formula; space group; case; method; enthalpy of dissolution of the solute from its elemental form [eV]
fcc nickel; -; Pt in dilute solid solution; ML-r²SCAN; -0.1
Sc (scandium); P6_3/mmc, No. 194; Ag in dilute solid solution; ML-r²SCAN; -0.1
Ga (gallium); Fd-3m, No. 227; Si in dilute solid solution; ML-r²SCAN; 0.5
In; I4/mmm; dilute Ni solute; ML-r²SCAN; 0.9